Predictions of a model fitted to DFT for possibly hypothetical materials

Crystal  Theory  n-type Schottky barrier [eV]
Pb(111) on an Y₂SiO₅(1̄11) substrate  ML-r2SCAN+rVV10 with HSE06 band edges  2.93
Cu₃Au(111) on a LaGaO₃(010) substrate  ML-r2SCAN+rVV10 with HSE06 band edges  3.05
Zr(0001) on a Sc₂Si₂O₇(111) substrate  ML-r2SCAN+rVV10 with HSE06 band edges  1.57
CuPd(110) on MgO(001) (rock salt structure)  ML-r2SCAN+rVV10 with HSE06 band edges  3.85
Ga(010) on an YPO₄(100) substrate  ML-r2SCAN+rVV10 with HSE06 band edges  3.48
Sc(0001) on a BeAl₂O₄(100) substrate  ML-r2SCAN+rVV10 with HSE06 band edges  3.68
Pb(001) on SrHfO3(001) (orthorhombic perovskite structure)  ML-r2SCAN+rVV10 with HSE06 band edges  2.09
Co(0001) on Ta2O5(110) (B-type pentoxide structure)  ML-r2SCAN+rVV10 with HSE06 band edges  1.75
Al₃Sc(111) on a BaSO₄(100) substrate  ML-r2SCAN+rVV10 with HSE06 band edges  2.65
Zn(0001) on a Si₂N₂O(010) substrate  ML-r2SCAN+rVV10 with HSE06 band edges  4.06
Al₃Sc(111) on an Y₂Si₂O₇(111) substrate  ML-r2SCAN+rVV10 with HSE06 band edges  1.93
Mg(0001) on an YAlO₃(010) substrate  ML-r2SCAN+rVV10 with HSE06 band edges  2.99
AgMg(110) on a diamond-type C(110) substrate  ML-r2SCAN+rVV10 with HSE06 band edges  4.13
Pt₃Sn(111) on a La₂SiO₅(1̄01) substrate  ML-r2SCAN+rVV10 with HSE06 band edges  3.47
Sb(0001) on BaSO4(100) (baryte structure)  ML-r2SCAN+rVV10 with HSE06 band edges  3.53
Cd(0001) on a SrF₂(110) substrate  ML-r2SCAN+rVV10 with HSE06 band edges  3.66
In(101) on YAlO3(010) (orthorhombic perovskite structure)  ML-r2SCAN+rVV10 with HSE06 band edges  3.52
Ag(111) on a CaTiO₃(100) substrate  ML-r2SCAN+rVV10 with HSE06 band edges  0.29
Cu(001) on SiO2(110) (rutile structure)  ML-r2SCAN+rVV10 with HSE06 band edges  3.46
Na(110) on a polar orthorhombic hafnia-type ZrO₂(110) substrate  ML-r2SCAN+rVV10 with HSE06 band edges  1.05
Nb(110) on a LaGaO₃(120) substrate  ML-r2SCAN+rVV10 with HSE06 band edges  1.74
Zn(0001) on a SrO(001) substrate  ML-r2SCAN+rVV10 with HSE06 band edges  2.18
Sb(0001) on a KBr(110) substrate  ML-r2SCAN+rVV10 with HSE06 band edges  3.03
Pd(111) on an Al₂SiO₅(001) substrate  ML-r2SCAN+rVV10 with HSE06 band edges  4.19
Mg(0001) on LiCl(110) (rock salt structure)  ML-r2SCAN+rVV10 with HSE06 band edges  3.32
V(110) on a ZnWO₄(010) substrate  ML-r2SCAN+rVV10 with HSE06 band edges  0.43
Rh(111) on a Sr-ended SrHfO₃(010) substrate  ML-r2SCAN+rVV10 with HSE06 band edges  2.81
TiN(001) on Bi2O3(−101) (bismite structure)  ML-r2SCAN+rVV10 with HSE06 band edges  0.72
Pb(111) on a diamond-type C(110) substrate  ML-r2SCAN+rVV10 with HSE06 band edges  4.11
Au(111) on a BaO(001) substrate  ML-r2SCAN+rVV10 with HSE06 band edges  2.56
Ta(110) on a LaGaO₃(120) substrate  ML-r2SCAN+rVV10 with HSE06 band edges  1.73
V(110) on an AlF₃(101̄0) substrate  ML-r2SCAN+rVV10 with HSE06 band edges  3.51